Approximate values: calculated results with some random noise added.

Approximate r²SCAN predicts the segregation energy per defect for a Σ13(510) Mo grain boundary with C at interstitial site 1 and C substituted at the tight site to be -1.36 eV.
In the case of the C-doped Ru (10$\bar{1}$4) GB (interstitial site 1), the segregation energy per defect from approximate r²SCAN is -1.4 eV.
If approximate r2SCAN (VASP, on a learned potential's structure, cutoff ev: 450, mesh ang: 32) is used for a Σ5(210) grain boundary in Cu with O in hole 1 and O in hole 2 and O in hole 3, the resulting segregation energy per defect is about -0.71 eV.
System: a Σ13(320) grain boundary in Mo with vacancies at both the loose site and the tight site; functional: approximate LDA (VASP, on a learned potential's structure, grain ang: 13, mesh ang: 16, relaxed ang: 9); segregation energy per defect: -1.54 eV.
Q: What is the approximate HSE06 (VASP, on a learned potential's structure, coarse mesh) segregation energy per defect for a Σ = 5 (210) copper grain boundary modeled in a 2-fold cell with sulfur segregated to the tight substitutional site? A: about -1.24 eV.
Entry for a Σ9(114) grain boundary in W (structure 2) with Cl at both interstitial site 2 and the spacious substitutional site: approximate HSE06 (Ansatz, on a learned potential's structure, coarse mesh) segregation energy per defect = -3.5 eV.
The approximate r2SCAN (Ansatz, on a learned potential's structure, mesh ang: 32) functional places the segregation energy per defect for a (20-23) grain boundary in Ru with S in hole 1 and O in hole 2 and O for its tight atom at -1.97 eV.
The segregation energy per defect obtained with approximate r²SCAN for a Σ3(112) grain boundary in Mo with O in hole 1 and S for its roomy atom, in a 3-fold cell is -1.63 eV.
For a (20-21) grain boundary in Ru with O in hole 2, the segregation energy per defect expected from approximate r²SCAN is -1.04 eV.
